Estimates for ideal, clean interfaces

Pm-3m HfRu(111) on P63/mmc Ti2AlC(0001); surrogate r2SCAN+rVV10; work of separation 4.6 J/m²
Cmcm YSi(010) on Pm-3m Ca3PN(110); surrogate r2SCAN+rVV10 (remark: this method failed a lab check: work of separation); work of separation 1.3 J/m²
P6/mmm YbSi$_2$(11$\bar{2}$1)/P6$_3$/mmc Ti(10$\bar{1}$0) junction; surrogate r2SCAN+rVV10; work of separation 3.9 J/m²
I4/mcm Cr$_5$B$_3$(112)/Pmmn CuTe(001) junction; surrogate r2SCAN+rVV10; work of separation 2.4 J/m²
P6$_3$/mmc Ti$_3$AlC$_2$(0001)/I4$_1$/amd Sn(100) junction; surrogate r2SCAN+rVV10; work of separation 3.2 J/m²
F$\bar{4}$3m InP(110)/Pnma Sr$_3$SiO(001) junction; surrogate r2SCAN+rVV10; work of separation 1.4 J/m²
I4/mcm Mo$_2$B(211)/Pm$\bar{3}$m MgAu(100) junction; surrogate r2SCAN+rVV10; work of separation 2.7 J/m²
Fm$\bar{3}$m K$_2$SnCl$_6$(100)/Cmcm CaSO$_4$(010) junction; surrogate r2SCAN+rVV10; work of separation 0.4 J/m²
P2$_1$/c Ca$_3$WO$_6$(001)/Fm$\bar{3}$m NaCl(100) junction; surrogate r2SCAN+rVV10; work of separation 1 J/m²
P-4m2 InGaSb2(112) [zincblende (110)] on Pca21 HfO2(110); surrogate r2SCAN+rVV10; work of separation 0.5 J/m²
R$\bar{3}$m NaTmS$_2$(0001)/P4mm BaTiO$_3$(100) junction; surrogate r2SCAN+rVV10; work of separation 0.9 J/m²
C2/c Cu$_6$Sn$_5$(001)/C2/m TaSb$_2$(20$\bar{1}$) junction; surrogate r2SCAN+rVV10; work of separation 1.4 J/m²
Cmcm Ta3N5(001) on Cmc21 Y3GaO6(110); surrogate r2SCAN+rVV10; work of separation 1.7 J/m²
Pm$\bar{3}$m ErMg(100)/Pbam Ru$_5$Si$_3$(010) junction; surrogate r2SCAN+rVV10; work of separation 3.9 J/m²
Fm$\bar{3}$m Co$_2$MnGa(111)/Fd$\bar{3}$m Si(111) junction; surrogate r2SCAN+rVV10 (remark: this method failed a lab check: work of separation); work of separation 4.1 J/m²
I41/amd TbPO4(110) on Pmn21 Cu2CdSiS4(110); surrogate r2SCAN+rVV10; work of separation 0.6 J/m²
hexagonal ZrB₂(101̄1) on a rhombohedral BaSnF₆(011̄2) substrate; surrogate r2SCAN+rVV10 (remark: this method failed a lab check: work of separation); work of separation 1.5 J/m²
Fm-3m LaTe(100) on Pm-3n W(100); surrogate r2SCAN+rVV10; work of separation 2.1 J/m²
P4/mbm Nb$_3$B$_2$(110)/F$\bar{4}$3m HfPdSn(110) junction; surrogate r2SCAN+rVV10 (remark: this method failed a lab check: work of separation); work of separation 4 J/m²
Fm$\bar{3}$m Ni(100)/Im$\bar{3}$m Ir$_3$Ge$_7$(100) junction; surrogate r2SCAN+rVV10; work of separation 3.6 J/m²
I4/mcm W$_2$B(001)/Pca2$_1$ Bi$_2$MoO$_6$(110) junction; surrogate r2SCAN+rVV10 (remark: this method failed a lab check: work of separation); work of separation 2.6 J/m²
P63/mmc SrIn2P2(0001) on P63/mmc CaIn2P2(0001); surrogate r2SCAN+rVV10; work of separation 2.8 J/m²
Ce(001)/LaAlO$_3$(10$\bar{1}$0) (rhombohedral perovskite type); surrogate r2SCAN+rVV10 (remark: this method failed a lab check: a work of adhesion's change between two substrates); work of separation 1.5 J/m²
Cmcm HfGe$_2$(021)/Fd$\bar{3}$m Si(110) junction; surrogate r2SCAN+rVV10 (remark: this method failed a lab check: work of separation); work of separation 2 J/m²
P6$_3$/mmc Ti$_3$AlC$_2$(0001)/P$\bar{3}$1m PbSb$_2$O$_6$(11$\bar{2}$0) junction; surrogate r2SCAN+rVV10 (remark: this method failed a lab check: work of separation); work of separation 4.9 J/m²
P$\bar{3}$m1 Co$_2$AlSi$_2$(01$\bar{1}$1)/Immm V$_3$B$_4$(001) junction; surrogate r2SCAN+rVV10; work of separation 4.1 J/m²
Pm$\bar{3}$n Cr$_3$Si(100)/Fm$\bar{3}$m CdF$_2$(111) junction; surrogate r2SCAN+rVV10 (remark: this method failed a lab check: work of separation); work of separation 1.6 J/m²
P6/mmm ThIr$_5$(11$\bar{2}$1)/Pm$\bar{3}$m PdCu$_3$(111) junction; surrogate r2SCAN+rVV10; work of separation 3.9 J/m²
Ce(111)/ZrN(110) (rock salt type); surrogate r2SCAN+rVV10 (remark: this method has passed no lab check, and failed one on pairs that react); work of separation 3.3 J/m²
I4/mmm VNi$_3$(101)/R$\bar{3}$m KDyS$_2$(0001) junction; surrogate r2SCAN+rVV10 (remark: this method failed a lab check: work of separation); work of separation 0.6 J/m²
Ni(111)/Ta-ended Ta$_2$N(0001) (ε-Fe2N type); surrogate r2SCAN+rVV10 (remark: this method has passed no lab check, and failed one on pairs that react); work of separation 5.6 J/m²
Cmcm ZrSi$_2$(010)/Pm$\bar{3}$m LaMg(100) junction; surrogate r2SCAN+rVV10; work of separation 3 J/m²